Machine-learning estimates, not calculations

We ran estimated DFT-HSE06 on a vanadium interstitial next to Si on a lattice site in Ge and found that its binding energy (positive if they attract) (between neutral defects) is 0.13 eV.
We ran estimated HSE06 on La substituting for Al adjacent to the Ga_Al substitutional defect in wurtzite AlN and found that its energy released by the reaction Ga_Al(0) + La_Al(+2) → Ga_Al–La_Al(+2) is 0.05 eV.
When a complex of La in place of one Ti atom and Mg at a Ti site in anatase TiO2 is calculated with surrogate HSE06, the neutral binding energy is 0.66 eV.
When a chromium interstitial defect adjacent to a vanadium interstitial defect in ceria (CeO2) is calculated with ML-predicted HSE06, the E_bind (Cr_i^+1 + vanadium_i^0 -> (Cr_i–vanadium_i)^+1, positive if bound) is 1.01 eV.
We ran ML-estimated HSE06 on one Cl atom in place of a host O atom in the first coordination shell of the As-on-Ga substitution in beta-Ga2O3 and found that its binding energy (positive if they attract) (As_Ga(+2) + Cl_O(+1) → As_Ga–Cl_O(+3)) is -1.03 eV.
When one Fe atom in an interstitial position adjacent to an interstitial K atom in hexagonal GaN is calculated with surrogate HSE06, the charge-conserving binding energy for Fe_i(+2) + K_i(+1) → Fe_i–K_i(+3) is -0.65 eV.
We ran ML-HSE06 on Be on the Sr sublattice directly beside O at an interstitial site in antiferrodistortive SrTiO3 and found that its fixed-charge binding energy for Be_Sr(0) + O_i(+1) → Be_Sr–O_i(+1) is 0.74 eV.
We ran surrogate HSE06 on substitutional Sn on the Ga site as a nearest neighbour of In on the Ga sublattice in zinc-blende GaAs and found that its neutral complex dissociation energy is -0.02 eV.
We ran estimated HSE06 on Ga on Al's site next to interstitial Fe in θ-Al2O3 and found that its binding energy (positive if they attract) (Fermi level at the conduction band's bottom) is 0.17 eV.
When Sb on Zn's site next to interstitial vanadium (V, which isn't a vacancy) in wurtzite ZnO (P63mc) is calculated with ML-estimated HSE06, the pair binding energy (energy cost of separating the pair) for (Sb_Zn-vanadium_i)•••• from Sb_Zn•• + vanadium_i•• is -1.44 eV.
When Cd on C's site next to interstitial C in 4H-SiC (P63mc) is calculated with ML-HSE06, the association energy for Cd_C(+1) + C_i(+2) → Cd_C–C_i(+3) is 2.25 eV.
When Si replacing a Hf atom paired with interstitial Co in monoclinic HfO2 (P21/c) is calculated with ML-HSE06, the pair binding energy at total charge -1 is 1.38 eV.
When a complex of Be substituting for Si and a Ni interstitial in diamond cubic Si is calculated with ML-predicted HSE06, the equilibrium binding energy at the conduction band's bottom is 0.24 eV.
We ran ML-predicted HSE06 on the C-on-B substitution and Si at a site normally held by B side by side in h-BN (P63/mmc) and found that its binding energy associated with C_B(+1) + Si_B(0) → C_B–Si_B(+1) is 0.36 eV.
When a complex of S at an O site and interstitial Co in monoclinic ZrO2 (P21/c) is calculated with estimated HSE06, the binding energy of the 0 complex is 0.35 eV.
When the Sc_In substitutional defect and substitutional Zr on the In site side by side in bixbyite In2O3 (Ia-3) is calculated with ML-HSE06, the neutral complex dissociation energy is 0.08 eV.
When Ga on P's site next to K on In's site in zinc-blende InP is calculated with ML-estimated HSE06, the binding energy (attraction positive) for Ga_P(0) + K_In(-2) → Ga_P–K_In(-2) is 0.39 eV.
When the S-on-N substitution and a single C atom replacing N side by side in beta-Si3N4 is calculated with ML-predicted HSE06, the neutral binding energy is 3.38 eV.
We ran ML-predicted HSE06 on Fe in place of one La atom paired with Zr replacing a La atom in hexagonal La2O3 and found that its binding energy, neutral complex from neutral partners is 2.4 eV.
We ran ML-estimated HSE06 on W in place of one Hf atom next to Zn at a Hf site in Hf0.5Zr0.5O2 in hafnia's polar orthorhombic form, with Hf and Zr in alternate (001) planes and found that its binding energy (positive if they attract) (W_Hf(+2) + Zn_Hf(-2) → W_Hf–Zn_Hf(0)) is 1.04 eV.
We ran estimated HSE06 on the Sc-on-In substitution next to K at a site normally held by In in crystalline InGaZnO4, with Ga and Zn ordered in rows and found that its binding energy of the complex formed via K_In(+1) + Sc_In(0) → K_In–Sc_In(+1) is 0.27 eV.
When N incorporated on the O sublattice neighboring vanadium in an interstitial position in alpha-quartz SiO₂ (#154) is calculated with surrogate HSE06 hybrid DFT, the association energy (N_O⁻¹ + vanadiumᵢ⁺¹ -> (N_O–vanadiumᵢ)⁰, positive means attraction) is 2.09 eV.
We ran ML-HSE06 on N on the S site next to Sn in place of one Mo atom in 2H-MoS2 (P63/mmc) and found that its binding energy (positive if they attract) (N_S(-1) + Sn_Mo(-1) → N_S–Sn_Mo(-2)) is -0.19 eV.
We ran ML-estimated HSE06 on a complex of substitutional Mg on the Y site and F at a site normally held by O at nearest-neighbour separation in cubic Y2O3 (Ia-3) and found that its binding energy, neutral complex from neutral partners is 4.81 eV.
When a sulfur atom occupying a fluorine site paired with substitutional titanium on the calcium sublattice in CaF2 (Fm-3m) is calculated with surrogate HSE06, the fixed-charge binding energy (q = -1) is 0.95 eV.
We ran surrogate HSE06 on Si on C's site next to interstitial Fe in diamond (C) and found that its equilibrium binding energy at mid-gap is 0.13 eV.
We ran estimated HSE06 on As on O's site next to interstitial Be in B1 MgO and found that its pair binding energy for a Fermi level at mid-gap is 1.84 eV.